A fitted model's guesses for possibly hypothetical materials (not first-principles results)

Task: estimate the ML-r2SCAN with HSE06 band edges result for Cl_{O} in Rb2ThO3 [Cmcm] (remark: further charges may be stable).
Answer: transition level below conduction band (0/-1) 0.01 eV

Task: estimate the ML-DD-RSH-CAM result for Nb_{Sn} in magnesium metastannate (MgSnO3) [R-3] (remark: further charges may be stable).
Answer: transition level below conduction band (0/-1) 0.34 eV